Surrogate-model predictions

wurtzite GaN (P63mc), Al replacing a Ga atom paired with a Cu_i interstitial by surrogate HSE06 (remark: shallow levels aren't counted) → position of the +2/+1 level above the VBM 0.58 eV
zinc-blende ZnSe, interstitial H next to C occupying one Zn site by surrogate HSE06 (remark: shallow levels aren't counted) → position of the +1/-1 level above the VBM 1.75 eV
α-Al2O3, substitutional As on the O sublattice paired with F on the O site by ML-HSE06 (remark: shallow levels aren't counted) → transition level above valence band (+4/+3) 1.13 eV
cubic GaAs, vacancy of As next to interstitial Li by ML-estimated HSE06 (remark: shallow levels aren't counted) → 0/-2 level, VBM-referenced 1.24 eV
beta-gallium oxide, Hf on the Ga site paired with interstitial vanadium by ML-estimated HSE06 hybrid DFT (remark: shallow levels aren't counted) → (+2/+3) thermodynamic transition level above the valence band edge 2.74 eV
hexagonal La2O3 (P-3m1), C in place of one O atom paired with a Zn_La substitution by estimated HSE06 (remark: shallow levels aren't counted) → E(-2/-3) − E_VBM 3.82 eV
bixbyite In2O3, complex of tin at an indium site and a nickel interstitial by estimated HSE06 (remark: shallow levels aren't counted) → location of ε(+3/+2) above the valence band edge 1.68 eV
anatase TiO2 (I41/amd), substitutional Si on the Ti sublattice next to Zr in place of one Ti atom by surrogate HSE06 (remark: shallow levels aren't counted) → transition level for +1/0 relative to the VBM 0.68 eV
ferroelectric orthorhombic HfO2, Te_O-V_Hf complex by surrogate HSE06 (remark: shallow levels aren't counted) → thermodynamic charge transition level (+2/0) from the valence band 2.15 eV
rutile GeO2, 1NN complex of a single Ga atom replacing Ge with the Ga_Ge substitutional defect by ML-predicted HSE06 (remark: shallow levels aren't counted) → E(-1/-2) − E_VBM 0.9 eV
wurtzite AlN, Cl_N-O_N complex by estimated HSE06 (remark: shallow levels aren't counted) → position of the +3/+1 level above the VBM 3.8 eV
monoclinic ZrO2 (P21/c), Ge on Zr's site next to interstitial Co by ML-estimated HSE06 (remark: shallow levels aren't counted) → -2/-3 charge-state transition energy above the VBM 5.1 eV
4H-SiC, single Hf atom replacing Si next to one Ga atom in place of a host C atom by estimated HSE06 (remark: shallow levels aren't counted) → thermodynamic charge transition level (+1/0) from the valence band 0.77 eV
HfZrO4 (Pc), Al on the Hf site paired with a F_i interstitial, an ordered alloy by estimated HSE06 (remark: shallow levels aren't counted) → transition level above valence band (0/-2) 1.77 eV
bixbyite Y2O3, one W atom in place of a host Y atom directly beside Zr on the Y sublattice by surrogate HSE06 (remark: shallow levels aren't counted) → E(+4/+3) − E_VBM 2.08 eV
silicon, Se_Si-Na_i complex by ML-estimated HSE06 (remark: shallow levels aren't counted) → transition level above valence band (+2/+1) 0.21 eV
beta-silicon nitride (P63/m), complex of substitutional calcium on the silicon site and vanadium in an interstitial position by ML-estimated hybrid DFT (HSE06) (remark: shallow levels aren't counted) → (0/-) defect level above the top of the valence band 3.49 eV
rock-salt MgO, nearest-neighbor pair of interstitial C and Al in place of one Mg atom by estimated HSE06 (remark: shallow levels aren't counted) → thermodynamic +1/0 level above the valence band 4.09 eV
2H-MoS2 (P63/mmc), complex of Ga replacing a Mo atom and Te replacing a S atom by ML-predicted HSE06 (remark: shallow levels aren't counted) → -1/-2 thermodynamic level (from VBM) 0.62 eV
α-quartz SiO2, interstitial K next to interstitial O by ML-predicted HSE06 (remark: shallow levels aren't counted) → transition level for +2/+1 relative to the VBM 0 eV
cubic BAs, B monovacancy next to the As interstitial by ML-predicted HSE06 (remark: shallow levels aren't counted) → transition level above valence band (-1/-2) 1.41 eV
wurtzite ZnO (P63mc), Zr at a site normally held by Zn with substitutional Sn on the Zn site as its nearest neighbour by ML-predicted HSE06 (remark: shallow levels aren't counted) → +4/+3 ionization level above the VBM 1.59 eV
SiGe, ordered as zinc blende (the real alloy is random), extra Ge atom between lattice sites and the N interstitial on neighbouring sites by ML-predicted HSE06 (remark: shallow levels aren't counted) → ε(+1/-1) referenced to the valence band edge 0.95 eV